Estimated by a model fitted to DFT

formula; functional; remark; work of separation [J/m²]
HfC (100) with a tetragonal MoO2 (001) overlayer; ML-r²SCAN+rVV10; -; 1.71
HoS (100) with a ZrB2 (0001) overlayer; ML-r²SCAN+rVV10; -; 2.32
Y (0001)–C (111) (diamond structure) interface; ML-r²SCAN+rVV10; this method failed its lab check; 2.31
Rb2PtCl6 (110) with a RhTe (10-10) overlayer; ML-r²SCAN+rVV10; this method failed a lab check: work of separation; 0.2
IrAs3 (100) with an Au (100) overlayer; ML-r²SCAN+rVV10; this method failed a lab check: work of separation; 1.81
Li3Sb (100) with a GaO2H (100) overlayer; ML-r²SCAN+rVV10; -; 0.78
Pd4Se (100) with an Au (111) overlayer; ML-r²SCAN+rVV10; -; 2.96
BaSnO3 (100) with a RuAl (110) overlayer; ML-r²SCAN+rVV10; this method failed a lab check: work of separation; 2.09
Ag5SbS4 (010) with a Mo2N (100) overlayer; ML-r²SCAN+rVV10; this method failed a lab check: work of separation; 2.28
Sb2Te (0001) with a Ti2GaN (0001) overlayer; ML-r²SCAN+rVV10; -; 2.21
triclinic HfZrO4 (001) [baddeleyite (001)] with a Hf3Te2 (001) overlayer; ML-r²SCAN+rVV10; this method failed a lab check: work of separation; 0.62
Ca3WO6 (10-1) with a SrF2 (110) overlayer; ML-r²SCAN+rVV10; -; 1.11
NdRhO3 (001) with a ScAl3 (110) overlayer; ML-r²SCAN+rVV10; this method failed a lab check: work of separation; 4.47
P63/mmc Ta4AlC3(0001) on Ccce AuSn4(010); ML-r²SCAN+rVV10; -; 2.99
CaCO3 (10-11) with a LiCoO2 (0001) overlayer; ML-r²SCAN+rVV10; -; 1.02
AlSb (110) with a TaC (100) overlayer; ML-r²SCAN+rVV10; this method failed a lab check: work of separation; 0.93
TlCl (110) with a BaAg5 (11-21) overlayer; ML-r²SCAN+rVV10; this method failed a lab check: work of separation; 0.77
CoSi2 (111) with a Ru7B3 (0001) overlayer; ML-r²SCAN+rVV10; -; 4.72
Fe2B (211) with a fcc Co (110) overlayer; ML-r²SCAN+rVV10; -; 4.37
Nd2O3 (0001) with a BAs (110) overlayer; ML-r²SCAN+rVV10; -; 1.18
Ti5Si4 (100) with a CuTe (001) overlayer; ML-r²SCAN+rVV10; -; 1.69
BaZrN2 (001) with a BaCu2Se2 (100) overlayer; ML-r²SCAN+rVV10; -; 1.63
MgAu (100) with a LaSn3 (100) overlayer; ML-r²SCAN+rVV10; -; 2.15
ThTe (111) with a TaB (010) overlayer; ML-r²SCAN+rVV10; -; 2.91
Ba2MgWO6 (111) with a Mg2GeO4 (111) overlayer; ML-r²SCAN+rVV10; -; 3
SrCaSi (100) with a Rh2P (111) overlayer; ML-r²SCAN+rVV10; this method failed a lab check: work of separation; 1.83
Zr2InN (0001) with a Ni3N (10-11) overlayer; ML-r²SCAN+rVV10; -; 4.9
CuCl (110) with a Ta6S (10-1) overlayer; ML-r²SCAN+rVV10; this method failed a lab check: work of separation; 2.04
SiTe2 (0001) with a Cu3Sn (021) overlayer; ML-r²SCAN+rVV10; -; 0.91
Ag3Sn (001) with a CoPt (101) overlayer; ML-r²SCAN+rVV10; -; 2.56
AuZn (111) with an YH2 (111) overlayer; ML-r²SCAN+rVV10; -; 1.97
Li3Sb (110) with a SrTiO3 (100) overlayer; ML-r²SCAN+rVV10; -; 1.37